| compound | space group | system | theory | remark | result |
|---|---|---|---|---|---|
| Mn in the Pd matrix (T = 650 K) | - | - | ML-r²SCAN | - | free energy of grain boundary segregation -0.01 eV |
| ordered GaCuSe₁.₅S₀.₅ | I4̄2d, #122 | - | ML-HSE | - | clamped-ion dielectric permittivity ε(∞) 7.32 |
| Zn₈Co₃SeN₃O₇ | P2/c, #13 | temperature: 300 | ML-r²SCAN | - | average lattice thermal conductivity κL at 300 K without isotope scattering (Boltzmann transport equation, r2SCAN) 7.6 W m⁻¹ K⁻¹ |
| SrZr(VO4)2 | C2/m | (100) surface, from the bulk band edges | ML-r²SCAN | - | ionization energy 8.63 eV |
| BaCa₂GeS₄ | P2₁/c, #14 | - | ML-r²SCAN | - | clamped-ion permittivity ε∞ computed with the r2SCAN functional 5.36 |
| Fe₄As₂O₉ | P321, #150 | - | ML-r2SCAN+U | - | estimated band-gap energy 2.29 eV |
| NiScON | P4/mmm, #123 | - | ML-HSE | - | clamped-ion dielectric permittivity ε(∞) 6.75 |
| CuAu (101) on top of KCl (110) | - | - | ML-r2SCAN+rVV10 with HSE06 band edges | - | n-SBH 2.98 eV |
| amorphous Al–Si–Ca–O (28.8 at.% Al, 5.6 at.% Si, 5.6 at.% Ca and 60 at.% O) | - | - | ML-r2SCAN+rVV10 | a learned potential made the glass | dens. 2.95 g/cc |
| CaEu₅Bi₂ | Immm, #71 | - | ML-r²SCAN | - | bare plasma frequency ωpl 0.92 eV |
| MoRu₃Al₂ | P4/mmm, #123 | - | ML-r²SCAN | - | electron-phonon resistivity at 300 K 13.3 uOhm cm |
| YMnSi | Pnma, #62 | interstitial Mn (Mnᵢ) diffusion, path: the easiest | ML-r2SCAN on a learned potential's paths | - | migration barrier Em 0.76 eV |
| LaNi₄Bi₁₂ | P3̄1m, #162 | - | ML-r2SCAN+rVV10 | - | estimated band-gap energy 0.00 eV |
| Hf2Mg3Zr2BeAl8N16 | P1 | - | ML-HSE | - | estimated band-gap energy 4.24 eV |
| ZnO (101̄0)–BaSi interface | - | - | ML-r²SCAN | - | interfacial energy -2.05 J m-2 |
| amorphous B–Si–O (32.6 at.% B, 6.2 at.% Si and 61.2 at.% O) | - | - | ML-r2SCAN with HSE06's shift | a learned potential made the glass; this method failed a lab check | estimated Eg (Tauc) 8.05 eV |
| MnPtO₄ | Fdd2, #43 | - | ML-r²SCAN | without LO-TO splitting | top zone-centre optical mode 724 1/cm |
| GaSe monolayer/Ag (111) | - | - | ML-r2SCAN+rVV10 | - | unrelaxed work of separation W_sep 0.50 J m-2 |
| Y3NiSn7 | Amm2 | - | ML-GGA-PBEsol | - | shear elastic modulus 39.3 GPa |
| K₂NpO₄ | Pbca, #61 | neutral O vacancy defect, in the oxygen-rich limit | ML-r2SCAN+U | - | defect formation enthalpy ΔHf 3.68 eV |
| ErSiO | R-3m | (10-17) surface, from the bulk band edges | ML-r²SCAN | 4f levels left out | ionization energy 4.02 eV |
| NiI₂ (nickelous iodide) | Fd3̄m, #227 | (111) slab | ML-r²SCAN | - | ionization energy 5.81 eV |
| RbTlHg₂Se₄ | I222, #23 | - | ML-r2SCAN+rVV10 | - | conduction-band effective mass 0.35 m_0 |
| TlAgSe(001) surface | P2₁/m, #11 | - | an ML model of the study of adsorption in HSE06+D4 (starting from r2SCAN's structures) | - | E_ads(O) from HSE06+D4 2.36 eV |
| amorphous Al–Si–Hf–O (23.5 at.% Al, 8.6 at.% Si, 5.2 at.% Hf and 62.8 at.% O) | - | - | ML-r²SCAN | a learned potential made the glass | total dielectric constant (electronic + ionic) 8.6 |
| LaIrZnGe2 | I-4m2 | - | ML-r²SCAN | - | bulk modulus B0 116 GPa |
| Lu₃CdAg₂Bi₃Cl₂₂ | Pbca, #61 | - | ML-r2SCAN+rVV10 | - | bulk modulus B0 22.1 GPa |
| amorphous Te54W46 oxide | - | - | ML-r²SCAN | a learned potential made the glass | total dielectric constant (electronic + ionic) 21.1 |
| Pb (111) on top of LiCl (001) | - | - | ML-r2SCAN+rVV10 with HSE06 band edges | - | n-SBH 3.66 eV |
| bcc elemental tantalum | - | Se as a dilute alloying solute | ML-r²SCAN | - | solution energy E_sol (elemental solute reference) 0.08 eV |
| BaAgSb | P6₃/mmc, #194 | Br at an interstitial site, at the defect's most favorable μ limit | ML-r2SCAN+rVV10 with HSE06 band edges | further charges may be stable | midgap formation energy 2.03 eV |
| BaV₂Xe₅F₂₂ | Fmmm, #69 | - | ML-r²SCAN | - | effective mass of holes 5.3 m_0 |